Estimates, from a fitted model

For each compound: ML-estimated highest phonon frequency [cm⁻¹]; ML-estimated compression modulus [gigapascals]; ML-estimated thermal conductivity [W/(m K)]; ML-estimated shear modulus G [GPa]
Mg₀.₈Ca₀.₂F₂ = 528 90 5.9 43.9
tetragonal I₄PdTl₂ (P4/mmm, #123) = 185 12.2 0.58 5.6
Ba₀.₂Te₀.₈O = 589 43.1 1.41 22.9
ZrSc₄IrSe₂O₁₄ = 880 100 2.47 42.8
Ge₁.₆Sb₀.₄Te₃ = 212 34.7 0.68 17.8
Cs₆K₂Rb₂Pd₃Cl₁₆ = 329 14.0 0.55 7.1
PrInSn = 167 57 10.2 31.3
Te0.99As0.01O2 = 792 49.0 2.28 20.2
Zr₁.₃₅NiAs₀.₆₅P₂ = 383 140 13.6 78
SeS2N2O2 = 1404 12.4 2.22 7.6
Tl₂HgGeS₄ = 391 28.2 0.444 11.3
Al0.12Ga0.38In0.5P0.8Sb0.2 = 409 72 4.52 36.4
Na₃BiS₃ = 301 25.7 0.91 14.9
K₂NiC₂ = 1816 33.3 3.08 15.4
TiSn₂GeS₆ = 423 25.2 1.02 17.5
Al2TeO6 = 854 232 28.0 149